Estimates, from a fitted model

For each compound: ML-estimated band-gap energy [eV]; ML-estimated bulk modulus [gigapascals]; ML-estimated T_m [K]; ML-estimated maximum zone-centre phonon frequency [cm⁻¹]; ML-estimated ε_∞
Ti<sub>0.98</sub>Pb<sub>0.02</sub>Ag<sub>2</sub>O<sub>3</sub>: 2.42 100 1198 730 5.8
Mo<sub>3</sub>CoInO<sub>8</sub>: 1.14 170 1537 760 5.7
KCrMo<sub>2</sub>O<sub>8</sub> (#147): 2.31 31 1304 970 3.58
WPdO<sub>3</sub>: 1.47 77 1258 840 6.7
Dy<sub>2</sub>Se<sub>3</sub>: 1.82 71 1923 210 8.0
Cd<sub>2</sub>As<sub>1.4</sub>Bi<sub>0.6</sub>Se<sub>5</sub>: 1.32 36 889 240 11.3
SrRbB<sub>5</sub>O<sub>9</sub>: 4.40 40 1168 1500 2.53
Sc<sub>2</sub>S<sub>2.3</sub>O<sub>0.7</sub>: 2.48 100 1930 470 6.7
Y<sub>2</sub>Te<sub>3</sub>: 1.15 39 1798 180 8.9
Ca<sub>3</sub>P<sub>2</sub>: 1.65 48 1817 300 6.6
HgCl0.3Br0.7: 2.80 17 515 260 4.84
Bi<sub>3</sub>FeO<sub>9</sub>W: 2.30 90 1252 820 6.3
RuYRbSe<sub>2</sub>S<sub>2</sub>: 0.92 35 1233 390 6.5
Ag<sub>2</sub>CdGeTe<sub>4</sub> (#82): 0.75 41 924 220 10.5
Al<sub>0.32</sub>B<sub>0.68</sub>As: 1.74 110 1662 680 9.2
CdKPO<sub>4</sub>: 4.96 56 1344 1100 2.73
CuCoC<sub>4</sub>N<sub>4</sub>: 3.08 43 728 2200 3.42
Ag<sub>2</sub>GeAs<sub>2</sub>S<sub>6</sub>: 2.13 27 751 430 7.1
Si<sub>0.8</sub>C<sub>0.2</sub>O<sub>2</sub>: 8.08 45 1185 1500 2.31
Sr<sub>3.92</sub>Ca<sub>0.08</sub>V<sub>2</sub>Mn<sub>6</sub>O<sub>21</sub>: 1.66 110 1579 800 4.97
InZn3AsO7: 3.47 120 1617 830 3.43
Sc<sub>2</sub>BaS<sub>4</sub>: 2.37 71 1828 370 6.1
K<sub>4</sub>Se<sub>14</sub>Zr<sub>3</sub>: 1.88 25 1056 280 6.6
BaMg<sub>0.9</sub>Fe<sub>0.1</sub>F<sub>4</sub>: 5.09 59 1225 520 2.07
K<sub>0.25</sub>Rb<sub>1.75</sub>Se (#225): 2.31 17 1004 120 3.14
Ga2GePbS6: 2.50 35 1071 440 6.4
ZnSiNa<sub>2</sub>: 0.81 32 919 320 12.8
Cd<sub>0.1</sub>Ca<sub>0.9</sub>O: 5.71 120 2458 440 3.55
AlSbTeBr<sub>4</sub>: 2.11 13 558 380 4.89
Cs<sub>0.3</sub>Rb<sub>0.7</sub>B<sub>5</sub>BaO<sub>9</sub>: 4.42 36 1139 1600 2.58
Mn1.94Fe0.06TeS: 1.97 46 1363 310 8.1
C<sub>0.15</sub>Na<sub>0.85</sub>TaO<sub>3</sub>: 3.80 150 1696 1200 4.07